Surrogate-model predictions

HfO2 (space group #29), (Al(Hf)–Na(i)) defect complex / ML-HSE06 / binding energy for neutral pair from neutral constituents (positive = bound) 5.58 eV